Machine-learning estimates, not calculations

{"formula": "R3̄m Bi₂Te₃ (0001) covered by R3̄c InF₃ (011̄2)", "xc": "estimated r2SCAN+rVV10", "work of separation [J/m²]": 0.24}
{"formula": "R3̄c TeO₃ (011̄2) covered by Pnma TiSi (110)", "xc": "estimated r2SCAN+rVV10", "remark": "this method failed a lab check: work of separation", "work of separation [J/m²]": 6.25}
{"formula": "TiAl (101)/V-terminated SrVO₃ (001) stack", "xc": "estimated r2SCAN+rVV10", "remark": "this method has passed no lab check, and failed one on pairs that react", "work of separation [J/m²]": 2.54}
{"formula": "Cu(001) on B-ended Mo2B(001) (CuAl2 structure)", "xc": "estimated r2SCAN+rVV10", "remark": "this method has passed no lab check, and failed one on pairs that react", "work of separation [J/m²]": 3.6}
{"formula": "R3̄m Y₂C (101̄4) covered by P6₃/mmc Os (101̄0)", "xc": "estimated r2SCAN+rVV10", "work of separation [J/m²]": 3.45}
{"formula": "P-6m2 ZrTe(10-10) on Pna21 MgGeN2(010)", "xc": "estimated r2SCAN+rVV10", "remark": "this method failed a lab check: work of separation", "work of separation [J/m²]": 0.63}
{"formula": "Pnma GdScO3(100) on F-43m AlP(110)", "xc": "estimated r2SCAN+rVV10", "work of separation [J/m²]": 2.02}
{"formula": "C2/m TaAs2(20-1) on Fm-3m PaN(100)", "xc": "estimated r2SCAN+rVV10", "work of separation [J/m²]": 2.56}
{"formula": "P6̄m2 TaN (101̄1) covered by Pbam Ru₅Si₃ (100)", "xc": "estimated r2SCAN+rVV10", "work of separation [J/m²]": 4.92}
{"formula": "P6₃/mmc Hf (101̄0) covered by Fd3̄m Ti₂C (111)", "xc": "estimated r2SCAN+rVV10", "work of separation [J/m²]": 5.07}
{"formula": "R3̄m Cs₂O (0001) covered by Cmcm Fe₃Al₂Si₄ (010)", "xc": "estimated r2SCAN+rVV10", "remark": "this method failed a lab check: work of separation", "work of separation [J/m²]": 0.56}
{"formula": "Fm-3m ThO2(111) on P63/mmc BaAgP(0001)", "xc": "estimated r2SCAN+rVV10", "work of separation [J/m²]": 0.38}
{"formula": "Cmcm TiSi₂ (001) covered by Pnma Co₂Si (100)", "xc": "estimated r2SCAN+rVV10", "work of separation [J/m²]": 5.04}
{"formula": "Pm3̄m TmIn₃ (100) covered by Pm3̄m SrTl (100)", "xc": "estimated r2SCAN+rVV10", "work of separation [J/m²]": 1.48}
{"formula": "Fm3̄m SrF₂ (111) covered by P3̄m1 Hf₂N₂S (0001)", "xc": "estimated r2SCAN+rVV10", "work of separation [J/m²]": 0.6}
{"formula": "Sc (0001)/TiO2-terminated BaTiO₃ (001) stack", "xc": "estimated r2SCAN+rVV10", "remark": "this method failed a lab check: a work of adhesion's change between two substrates", "work of separation [J/m²]": 3.17}
{"formula": "P2/c GdTaO₄ (001) covered by Fm3̄m Ar (110)", "xc": "estimated r2SCAN+rVV10", "work of separation [J/m²]": 0.16}
{"formula": "P2₁ HfZrO₄ (001) [ferroelectric hafnia (100)] covered by Pa3̄ MgTe₂ (100)", "xc": "estimated r2SCAN+rVV10", "work of separation [J/m²]": 0.8}
{"formula": "I4̄2d SiO₂ (101) covered by P6/mmm CoSn (101̄0)", "xc": "estimated r2SCAN+rVV10", "remark": "this method failed a lab check: work of separation", "work of separation [J/m²]": 1.91}
{"formula": "P4/mmm FePt(001) on P-3m1 PtS2(0001)", "xc": "estimated r2SCAN+rVV10", "remark": "this method failed a lab check: work of separation", "work of separation [J/m²]": 2.32}
{"formula": "Fd3̄m YPt₂ (111) covered by Fm3̄m Ca (110)", "xc": "estimated r2SCAN+rVV10", "work of separation [J/m²]": 2.49}
{"formula": "Pc Ag₂ZnSiO₄ (010) covered by Fm3̄m LiCl (100)", "xc": "estimated r2SCAN+rVV10", "work of separation [J/m²]": 0.64}
{"formula": "Pm3̄m BaMoO₃ (110) covered by Pm3̄m Ti₃AlN (110)", "xc": "estimated r2SCAN+rVV10", "work of separation [J/m²]": 3.29}
{"formula": "Pnma LaLuO₃ (001) covered by Cmcm LaRh (001)", "xc": "estimated r2SCAN+rVV10", "remark": "this method failed a lab check: work of separation", "work of separation [J/m²]": 1.59}
{"formula": "P3̄1m SrSb₂O₆ (101̄1) covered by Cmcm Ta₃N₅ (001)", "xc": "estimated r2SCAN+rVV10", "work of separation [J/m²]": 2.23}
{"formula": "P6₃/mmc NbSe₂ (0001) covered by P4/mbm Mo₃B₂ (110)", "xc": "estimated r2SCAN+rVV10", "work of separation [J/m²]": 2.39}
{"formula": "F4̄3m ZnSe (100) covered by Fd3̄m ZnGa₂O₄ (100)", "xc": "estimated r2SCAN+rVV10", "work of separation [J/m²]": 1.72}
{"formula": "P6₃/mmc TiSe (101̄0) covered by P2₁3 PdGa (110)", "xc": "estimated r2SCAN+rVV10", "work of separation [J/m²]": 1.5}
{"formula": "I4₁/amd YSi₂ (001) covered by P2₁3 CoSi (100)", "xc": "estimated r2SCAN+rVV10", "work of separation [J/m²]": 2.59}
{"formula": "I4̄2d CdSnP₂ (101) covered by Fm3̄m LiI (110)", "xc": "estimated r2SCAN+rVV10", "work of separation [J/m²]": 0.43}
{"formula": "P-3m1 Sb2Te(0001) on P6/mmm YGa2(11-20)", "xc": "estimated r2SCAN+rVV10", "work of separation [J/m²]": 0.95}
{"formula": "Immm RbO (011) covered by P3̄m1 TiTe₂ (0001)", "xc": "estimated r2SCAN+rVV10", "remark": "this method failed a lab check: work of separation", "work of separation [J/m²]": 0.37}